Properties predicted by machine learning for real and hypothetical materials.

[an ML model of a dielectric-dependent hybrid + spin-orbit coupling] La0.5Bi0.5ScO3/Sr0.5Ca0.5Zr0.5Ti0.5O3 interface on Sr0.5Pb0.5HfO3(001) (remark: this method failed a lab check): hole barrier from the first layer into the second = 0.82 eV
[ML-r²SCAN+rVV10] tetragonal La2InSb2 (P4/mbm): predicted band gap = 0.00 eV
[ML-HSE06 with spin-orbit coupling where it matters] triclinic CaTiF6 (P-1), carriers: electrons: mean electron mass = 13.9 m_e
[ML-hybrid DFT (HSE06)] monoclinic ordered YGa0.5In0.5O3 (P2_1/c) (remark: without LO-TO splitting): top optical phonon = 658 cm-1
[ML-hybrid DFT (HSE06)] LaMg7 (I4/mcm): predicted band gap = 0.00 eV
[ML-r²SCAN+rVV10 with HSE06 band edges] film of cubic ZrO2(110) on monoclinic Ba3As14(010): valence offset (film less substrate) = -2.61 eV
[ML-hybrid DFT (HSE06)] triclinic C12H9NO3(114) (P-1), from the bulk band edges: ionization energy = 6.04 eV
[ML-r²SCAN+rVV10] amorphous La21Ta10.9Zr3.2O65 (remark: a learned potential made the glass): Young's modulus = 89 GPa
[ML-DFT (r2SCAN)] orthorhombic SrTaVSe4 (Pbcm), temperature: 300: mean lattice thermal conductivity with one isotope of each element at 300 K by the Boltzmann equation in r2SCAN = 3.08 W/(m K)
[ML-r²SCAN, quasi-harmonic to first order] orthorhombic BaAgC (Immm): mean linear thermal expansion at 300 K by r2SCAN = 15.7 10⁻⁶/K
[ML-DFT (LDA)] orthorhombic Sc7SnS5 (Cmcm): predicted band gap = 0.00 eV
[ML-hybrid DFT (HSE06)] tetragonal Ra2OTe(001) (P4/nmm), from the bulk band edges: ionization energy = 4.36 eV
[ML-r²SCAN and r²SCAN+rVV10] TiGeO3 (P21/m): static permittivity = 17.7
[ML-DFT (r2SCAN)] orthorhombic Ba3Ti3O8 (Cmmm), neutral vacancy on the O sublattice, O-rich: defect formation energy = 6.01 eV
[ML-r²SCAN+rVV10 with HSE06 band edges] TiN(001) coating on InTaO4(−111): electron barrier = 1.45 eV
[ML-r²SCAN with HSE06's shift] amorphous Ta16.5Ti10.7Hf3.4O69.4 (remark: a learned potential made the glass; this method failed a lab check): predicted Tauc gap = 4.32 eV